## GaAl3Sb4 [Pmn21]
ML-r2SCAN+rVV10 results
directionally averaged lattice thermal conductivity κ_l at 300 K for a monoisotopic composition (Peierls–Boltzmann equation, r2SCAN): 34 W m-1 K-1

## Ga2Al3P5 [Cm, #8], temperature: 300
ML-r2SCAN+rVV10 results
directionally averaged lattice thermal conductivity κ_l at 300 K for a monoisotopic composition (Peierls–Boltzmann equation, r2SCAN): 44 W m-1 K-1

## Si3O [P6322, #182], evaluated at temperature T = 300 K
ML-r²SCAN results
lattice thermal conductivity κ_l in the absence of isotopic disorder: 29 W m-1 K-1

## Sc2SrO4 [Pnma, #62]
ML-r²SCAN results
directionally averaged lattice thermal conductivity κ_l at 300 K for a monoisotopic composition (Peierls–Boltzmann equation, r2SCAN): 8 W m-1 K-1

## Sn2InCuCo2Ta2Hf [Imm2, #44]
ML-r²SCAN results
directionally averaged lattice thermal conductivity κ_l at 300 K for a monoisotopic composition (Peierls–Boltzmann equation, r2SCAN): 11 W m-1 K-1

## RbCsSiTe3 [C2/m, #12]
ML-r2SCAN+rVV10 results
directionally averaged lattice thermal conductivity κ_l at 300 K for a monoisotopic composition (Peierls–Boltzmann equation, r2SCAN): 0.31 W m-1 K-1

## LiSbS2 [C2/c, #15], evaluated at temperature T = 300 K
ML-r²SCAN results
lattice thermal conductivity κ_l in the absence of isotopic disorder: 1.2 W m-1 K-1

## ScLaBa3S6 [R-3c, #167], evaluated at temperature T = 300 K
ML-r2SCAN+rVV10 results
lattice thermal conductivity κ_l in the absence of isotopic disorder: 2.1 W m-1 K-1

## Ge4Te3S [Pmn21], at 300 K
ML-r2SCAN+rVV10 results
lattice thermal conductivity κ_l in the absence of isotopic disorder: 1.9 W m-1 K-1

## Ba3GeO5 [P1, #1], evaluated at temperature T = 300 K
ML-r²SCAN results
lattice thermal conductivity κ_l in the absence of isotopic disorder: 0.9 W m-1 K-1

## SnSr3Se4 [P4/mmm, #123]
ML-r2SCAN+rVV10 results
directionally averaged lattice thermal conductivity κ_l at 300 K for a monoisotopic composition (Peierls–Boltzmann equation, r2SCAN): 3.0 W m-1 K-1

## W3SnZn4MnO16 [C2/c, #15], evaluated at temperature T = 300 K
ML-r2SCAN+U results
lattice thermal conductivity κ_l in the absence of isotopic disorder: 4 W m-1 K-1

## In2CaAs2O7 [R32, #155], evaluated at temperature T = 300 K
ML-r²SCAN results
lattice thermal conductivity κ_l in the absence of isotopic disorder: 2.4 W m-1 K-1

## Zn2BeSiAsPO2 [Pmm2, #25], temperature: 300
ML-r²SCAN results
directionally averaged lattice thermal conductivity κ_l at 300 K for a monoisotopic composition (Peierls–Boltzmann equation, r2SCAN): 13 W m-1 K-1

## AlY4SbS9 [Aea2, #41]
ML-r²SCAN results
directionally averaged lattice thermal conductivity κ_l at 300 K for a monoisotopic composition (Peierls–Boltzmann equation, r2SCAN): 1.0 W m-1 K-1

## Ga2S3 [Imm2, #44], evaluated at temperature T = 300 K
ML-r2SCAN+rVV10 results
lattice thermal conductivity κ_l in the absence of isotopic disorder: 13 W m-1 K-1

## Sr4InAg7Te2O14 [I41/a], at 300 K
ML-r²SCAN results
lattice thermal conductivity κ_l in the absence of isotopic disorder: 1.4 W m-1 K-1

## La2B4O9 [P-1, #2]
ML-r²SCAN results
directionally averaged lattice thermal conductivity κ_l at 300 K for a monoisotopic composition (Peierls–Boltzmann equation, r2SCAN): 6 W m-1 K-1

## Ni3K4O5 [C2/c, #15], evaluated at temperature T = 300 K
ML-r²SCAN results
lattice thermal conductivity κ_l in the absence of isotopic disorder: 1.8 W m-1 K-1

## WCaO4 [Pbcn, #60], evaluated at temperature T = 300 K
ML-r²SCAN results
lattice thermal conductivity κ_l in the absence of isotopic disorder: 2.7 W m-1 K-1

## Li5NbO5 [C2/c], at 300 K
ML-r²SCAN results
lattice thermal conductivity κ_l in the absence of isotopic disorder: 4 W m-1 K-1

## MoCu3Ga4O12 [Pc, #7]
ML-r²SCAN results
directionally averaged lattice thermal conductivity κ_l at 300 K for a monoisotopic composition (Peierls–Boltzmann equation, r2SCAN): 4 W m-1 K-1

## trigonal CsNO3, evaluated at temperature T = 300 K
ML-r²SCAN results
lattice thermal conductivity κ_l in the absence of isotopic disorder: 0.7 W m-1 K-1

## CoTi6CI2Cl12 [P21, #4], evaluated at temperature T = 300 K
ML-r2SCAN+U+rVV10 results
lattice thermal conductivity κ_l in the absence of isotopic disorder: 1.5 W m-1 K-1

## CoAl13N3O28 [P212121, #19], evaluated at temperature T = 300 K
ML-r²SCAN results
lattice thermal conductivity κ_l in the absence of isotopic disorder: 12 W m-1 K-1

## Li2CdGeS4 [Pmn21], temperature: 300
ML-r²SCAN results
directionally averaged lattice thermal conductivity κ_l at 300 K for a monoisotopic composition (Peierls–Boltzmann equation, r2SCAN): 5 W m-1 K-1

## AmZr4CdO10 [P2], temperature: 300
ML-r²SCAN results
directionally averaged lattice thermal conductivity κ_l at 300 K for a monoisotopic composition (Peierls–Boltzmann equation, r2SCAN): 2.9 W m-1 K-1

## MgTa2O6 [P21/c]
ML-r²SCAN results
directionally averaged lattice thermal conductivity κ_l at 300 K for a monoisotopic composition (Peierls–Boltzmann equation, r2SCAN): 6 W m-1 K-1

## Cr12In2Zn3Se24 [I-4m2, #119], evaluated at temperature T = 300 K
ML-r²SCAN results
lattice thermal conductivity κ_l in the absence of isotopic disorder: 7 W m-1 K-1

## SrCsAs [P-6m2, #187], evaluated at temperature T = 300 K
ML-r2SCAN+rVV10 results
lattice thermal conductivity κ_l in the absence of isotopic disorder: 1.2 W m-1 K-1

## Cs3YBi2 [Ibam]
ML-r²SCAN results
directionally averaged lattice thermal conductivity κ_l at 300 K for a monoisotopic composition (Peierls–Boltzmann equation, r2SCAN): 0.4 W m-1 K-1

## Nb3TaGe8O24 [Pnma, #62], temperature: 300
ML-r²SCAN results
directionally averaged lattice thermal conductivity κ_l at 300 K for a monoisotopic composition (Peierls–Boltzmann equation, r2SCAN): 3 W m-1 K-1